Hg0.5625Cd0.3125Mg0.125Te/Hg0.6875Cd0.3125S0.125Se0.0625Te0.8125 heterojunction, strained to CdS0.1875Te0.8125 (001) by ML-HSE06 + SOC (remark: this method failed a lab check) → conduction-band edge of Hg0.6875Cd0.3125S0.125Se0.0625Te0.8125 above that of Hg0.5625Cd0.3125Mg0.125Te -0.40 eV
Si0.71875Ge0.28125/In0.625Ga0.375As0.25P0.75 heterojunction, strained to Si0.75Ge0.25 (001) by ML-HSE06 + SOC (remark: this method failed a lab check) → conduction-band edge of In0.625Ga0.375As0.25P0.75 above that of Si0.71875Ge0.28125 0.16 eV
In0.9375Ga0.0625As/Al0.6875Ga0.3125Sb heterojunction, strained to In0.6875Ga0.3125As (001) by ML-HSE06 + SOC (remark: this method failed a lab check) → conduction-band edge of Al0.6875Ga0.3125Sb above that of In0.9375Ga0.0625As 1.17 eV
In0.625Al0.375P/Hg0.5Zn0.5Se heterojunction, strained to GaSb (001) by ML-HSE06 + SOC (remark: this method failed a lab check) → conduction-band edge of Hg0.5Zn0.5Se above that of In0.625Al0.375P -0.98 eV